A fitted model's guesses:

compound; method; remark; effective work function of the metal on the dielectric [eV]
crystalline Al3Ru on amorphous HfO2 with 2 O/nm² between them; ML-DFT (r2SCAN); "a learned potential made the glass; this method failed a lab check"; 3.64
Ni3Al deposited on a-ZrO2; ML-DFT (r2SCAN); "a learned potential made the glass; this method failed a lab check"; 4.17
crystalline Mo3NbN4 deposited on a-HfO2, interfacial oxygen 4.5 nm⁻²; ML-DFT (r2SCAN); "a learned potential made the glass; this method failed a lab check"; 4.95
Ag3Co deposited on a-HfO2; ML-DFT (r2SCAN); "a learned potential made the glass; this method failed a lab check"; 4.10
RuTa deposited on a-ZrO2; ML-DFT (r2SCAN); "a learned potential made the glass; this method failed a lab check"; 4.05
Bi3Mg deposited on a-Al2O3; ML-DFT (r2SCAN); "a learned potential made the glass; this method failed a lab check"; 3.81
crystalline IrZn deposited on a-HfO2; ML-DFT (r2SCAN); "a learned potential made the glass; this method failed a lab check"; 4.61
MnTl deposited on a-SiO2; ML-DFT (r2SCAN); "a learned potential made the glass; this method failed a lab check"; 3.89
AgTi deposited on a-ZrO2; ML-DFT (r2SCAN); "a learned potential made the glass; this method failed a lab check"; 3.78
Tc3Ti deposited on a-HfO2; ML-DFT (r2SCAN); "a learned potential made the glass; this method failed a lab check"; 3.97
crystalline IrTa deposited on a-HfO2; ML-DFT (r2SCAN); "a learned potential made the glass; this method failed a lab check"; 4.16
crystalline Ti deposited on a-HfSiO4; ML-DFT (r2SCAN); "a learned potential made the glass; this method failed a lab check"; 3.92
Ba3Cr deposited on a-HfSiO4; ML-DFT (r2SCAN); "a learned potential made the glass; this method failed a lab check"; 3.63
Ti3Sb deposited on a-ZrO2, interfacial oxygen 2 nm⁻²; ML-DFT (r2SCAN); "a learned potential made the glass; this method failed a lab check"; 3.67
Hf3Rh deposited on a-Al2O3; ML-DFT (r2SCAN); "a learned potential made the glass; this method failed a lab check"; 3.69
crystalline ReTa deposited on a-ZrO2; ML-DFT (r2SCAN); "a learned potential made the glass; this method failed a lab check"; 3.84